Output of a DFT surrogate for possibly hypothetical materials (not calculations):

Within ML-DFT (r2SCAN), LaZr₂N₃ (P3̄m1) is found to have a rigidity modulus of 134 GPa.